Approximate values from a learned model (not simulated directly)

Calculations on TiPd4Zn3 in I4/mmm with ML-r2SCAN yield a P-wave velocity V_P of 5.03 km/s.